Estimates, from a fitted model

Columns: ML-estimated thermal conductivity k [W/(m K)]; ML-estimated volume per atom [Å^3]; ML-estimated formation enthalpy [eV per atom]; ML-estimated modulus of rigidity [gigapascals]; ML-estimated Young's modulus [GPa]
Tl3SbSe3, 0.32, 30, -0.35, 6.4, 17.3
CoRhO3, 9, 10.1, -1.1, 70, 190
Na3PdI5, 0.8, 36, -1.0, 4.96, 13.0
Pnma TaNiAs, 4.4, 14.1, -0.50, 71, 192
W0.8Mo0.2O3, 5.0, 13.9, -2.1, 68, 164
BaIn2GeS6, 0.8, 25, -1.1, 19.1, 50
C2/m Tb2Yb2Lu2Si6O21, 4.4, 12.7, -3.5, 67, 189
Sr2SiAg6Se7, 0.28, 24, -0.76, 16.2, 42.4
Zr5InSb3, 6.2, 22, -0.8, 61, 157
NiSb2Pb3S9, 0.75, 23, -0.37, 19.9, 47.8
Zn0.84Be0.04Hg0.1164Mg0.0036Se, 1.9, 23, -0.77, 27.1, 71
K3Bi2Br6Cl3, 0.32, 34, -1.4, 7.5, 19.2
CoSbSe, 6.3, 18.2, -0.37, 75, 181
Pbam Ba5Ga2Sb6, 0.9, 36, -1.0, 20.2, 50
Al0.72Ga0.28CuO2, 5.4, 10.5, -2.1, 79, 200
Hg0.95IN0.05, 0.39, 35, -0.27, 7.4, 19.9